1. Sr14Ho2Mn7Ga7S38 (P1), Ga and Mn on each other's sites, charge: 0: ML-r²SCAN+rVV10 close anti-site pair energy 0.32 eV
2. tetragonal EuOs₂P₂ (I4/mmm), Os–Eu antisite pair, charge: 0: ML-DFT (r2SCAN) close anti-site pair energy 5.99 eV
3. tetragonal Ba₂AuNi₇ (P4̄m2), Au–Ni antisite pair, charge: 0: ML-DFT (r2SCAN) close anti-site pair energy -0.27 eV
4. ErPt2Hf (Pnma), Pt and Hf on each other's sites, charge: 0: ML-DFT (r2SCAN) close anti-site pair energy 2.94 eV